At the ML-r²SCAN level, Ni3Pd3Zr2 (Pmmm) shows a ρ0λ product of 43.1 ×10⁻¹⁶ Ω m². At the ML-r²SCAN level, Ge5IrRh4 (P4/mmm) shows a ρ0λ product of 13.3 ×10⁻¹⁶ Ω m². At the ML-r²SCAN level, In3Cu4Ag7Rh2 (Im-3) shows a ρ0λ product of 14.9 ×10⁻¹⁶ Ω m². At the ML-r²SCAN level, Ta2V4PdPtAu6 (Immm) shows a ρ0λ product of 20.6 ×10⁻¹⁶ Ω m². According to ML-r²SCAN, CoIn2K6Pt (P-1) has a ρ0λ product of 68 ×10⁻¹⁶ Ω m². According to ML-r²SCAN, AgAu2Ba (P4/mmm) has a ρ0λ product of 19.2 ×10⁻¹⁶ Ω m². According to ML-r²SCAN, AlCaGaIn2 (I-4m2) has a ρ0λ product of 21.9 ×10⁻¹⁶ Ω m². According to ML-r²SCAN, CHfSeZr (P6_3mc) has a ρ0λ product of 32.2 ×10⁻¹⁶ Ω m². At the ML-r²SCAN level, OS2Zr2 (P4_2/mbc) shows a ρ0λ product of 33.5 ×10⁻¹⁶ Ω m². At the ML-r²SCAN level, Ga10In5Mg3Sn6 (R-3m) shows a ρ0λ product of 15.5 ×10⁻¹⁶ Ω m². At the ML-r²SCAN level, Mn5Sc (P6/mmm) shows a ρ0λ product of 24.1 ×10⁻¹⁶ Ω m². At the ML-r²SCAN level, La5MgSi2 (R-3) shows a ρ0λ product of 36.3 ×10⁻¹⁶ Ω m².